Surrogate-model predictions

diamond, P on C's site next to interstitial H; surrogate HSE06; pair binding energy (P_C(+1) + H_i(0) → P_C–H_i(+1)) -0.22 eV
β-Si3N4 (space group P63/m), nearest-neighbour configuration of the Hf_Si substitutional defect and the P-on-Si substitution; estimated HSE06; Fermi-level-dependent binding energy at the valence band's top 0.27 eV
silicon, interstitial Cl atom as a nearest neighbour of Au occupying one Si site; ML-HSE06; complex binding energy with E_F at the valence band's top 0.67 eV
4H-carborundum (space group P6₃mc), substitutional tellurium on the silicon site paired with substitutional vanadium on the carbon site; ML-estimated HSE06; complex binding energy (isolated defects minus complex) for neutral pair from neutral constituents 1.55 eV
zinc-blende ZnSe (space group F-43m), La_Zn-Sn_Zn pair; ML-HSE06; fixed-charge binding energy (q = +3) -0.56 eV
2H-MoS2 (space group P63/mmc), complex of a beryllium atom at an interstitial site and interstitial cobalt; ML-HSE06; binding energy for Be_i(0) + Co_i(+1) → Be_i–Co_i(+1) 0.38 eV
monoclinic HfO2, single Cr interstitial with a single Ba atom replacing Hf as its nearest neighbour; estimated HSE06; binding energy (positive if they attract) (between neutral defects) 4.92 eV
monoclinic ZrO2, Hf_Zr substitutional defect and the Li interstitial side by side; ML-estimated HSE06; energy lowering upon pairing, Hf_Zr(0) + Li_i(-1) → Hf_Zr–Li_i(-1) 0.07 eV
alpha-Al2O3 (space group R-3c), Ag_Al-O_i pair; surrogate HSE06; defect-pair binding energy for Ag_Al(-2) + O_i(0) → Ag_Al–O_i(-2) 0.46 eV
wurtzite AlN, nearest-neighbour configuration of Fe substituting for Al and an empty N lattice site; ML-HSE06; fixed-charge binding energy for Fe_Al(-1) + v_N(+1) → Fe_Al–v_N(0) 1.77 eV
hafnon, HfSiO4, C in place of one O atom next to F replacing an O atom; surrogate HSE06; binding energy (positive if they attract) (C_O(-1) + F_O(+1) → C_O–F_O(0)) 0.99 eV
zinc blende Si₀.₅Ge₀.₅, vanadium atom occupying a Si lattice site complexed with an O atom occupying a Si lattice site, atomically ordered alloy; surrogate HSE06 hybrid DFT; binding energy E_b ((O(Si)-vanadium(Si))²⁻ formed from O(Si)⁻ + vanadium(Si)⁻, isolated defects minus complex) 0.35 eV
wurtzite GaN (space group P63mc), Y on the Ga site beside Li substituting for Ga; ML-estimated HSE06; E_B (neutral) 0.35 eV
wurtzite BeO, complex of the C_i defect and S at a site normally held by O at nearest-neighbour separation; ML-HSE06; binding energy evaluated at the conduction band's bottom 0.14 eV
fluorite CeO2, Se on the O sublattice immediately neighbouring C at a site normally held by O; ML-HSE06; binding energy (positive if they attract) (C_O(0) + Se_O(0) → C_O–Se_O(0)) 1.26 eV
zinc-blende InP, single In vacancy immediately neighbouring an interstitial F atom; estimated HSE06; binding energy (positive if they attract) (v_In(-1) + F_i(-1) → v_In–F_i(-2)) 0.9 eV
Ge-I, nearest-neighbor pair of a Ge atom at an interstitial site and S at a Ge site; ML-estimated HSE06; pair binding energy at total charge +2 1.98 eV
bixbyite In2O3, one Be atom in place of a host In atom in the first coordination shell of the Hf-on-In substitution; ML-predicted HSE06; pair binding energy (Be_In(0) + Hf_In(+1) → Be_In–Hf_In(+1)) 0.2 eV
bixbyite Y2O3, S_O substitutional defect directly beside Ge at a site normally held by Y; ML-predicted HSE06; binding energy of the complex formed via Ge_Y(-2) + S_O(0) → Ge_Y–S_O(-2) 1.2 eV
zinc-blende ZnTe, 1NN complex of substitutional Na on the Zn site with a single O interstitial; estimated HSE06; binding energy (positive if they attract) (Na_Zn(-1) + O_i(+1) → Na_Zn–O_i(0)) 0.7 eV
rutile (TiO2), S-on-O substitution immediately neighbouring Si at a site normally held by Ti; ML-estimated HSE06; energy gain upon S_O(+6) + Si_Ti(0) → S_O–Si_Ti(+6) 0.99 eV
alpha-quartz SiO2 (space group P3221), single Re atom replacing Si immediately neighbouring a vacancy left by a missing O atom; surrogate HSE06; charge-neutral pair binding energy 1.27 eV
In0.5Ga0.5As, with In and Ga in alternate (001) planes (the real alloy is mostly random), nearest-neighbour pair of substitutional Ti on the In site and the O-on-As substitution; estimated HSE06; binding energy (Fermi level at the valence band's top) -0.21 eV
MgO (space group Fm-3m), nearest-neighbour configuration of Re occupying one Mg site and interstitial Mg; surrogate HSE06; binding energy evaluated at the conduction band's bottom 1.99 eV
zinc-blende BAs, nearest-neighbor pair of Se substituting for As and Al in place of one B atom; ML-estimated HSE06; neutral-state association energy 0.29 eV
α-SnO, N-on-O substitution adjacent to one P atom in place of a host O atom; ML-estimated HSE06; binding energy (positive if they attract) (Fermi level at the conduction band's bottom) -0.19 eV